These calculated values have been blurred a little, so none is exact.

For reference, the approximate r²SCAN with HSE06 band edges hole barrier for ErS on diamond(111) (remark: this method failed its lab check; 4f levels left out) is about 0.71 eV.
This section concerns Ni2Ge on c-BN(110) (remark: this method failed its lab check), whose hole barrier in approximate r²SCAN with HSE06 band edges is 2.85 eV.
For a system consisting of F-43m SiC(110) covered by Pm-3n Nb3Au(110) (remark: this method failed a lab check: a barrier's change between two metals on one substrate), the approximate r²SCAN+rVV10 with HSE06 band edges hole barrier is about 1.5 eV.
For Fm-3m Mg2Si(111) covered by Cmcm ZrSi2(001) (remark: this method failed a lab check: a barrier's change between two metals on one substrate), we find the approximate r²SCAN+rVV10 with HSE06 band edges hole barrier to be 0.22 eV.
Within the approximate r²SCAN+rVV10 with HSE06 band edges approximation, the hole barrier for R-3m Sb2Te3(0001) covered by Cmcm Fe3Al2Si4(010) (remark: this method failed a lab check: a barrier's change between two metals on one substrate) takes the value about 0.46 eV.
Approximate r²SCAN with HSE06 band edges hole barrier for La2Ni3 in contact with 4H-SiC(0001) (remark: this method failed its lab check): 2.3 eV.
The approximate r²SCAN with HSE06 band edges data give the hole barrier for crystalline AuTa in contact with ZrO2, with 7 O/nm² at the interface (remark: a learned potential made the glass; doubtful) as 3.6 eV.
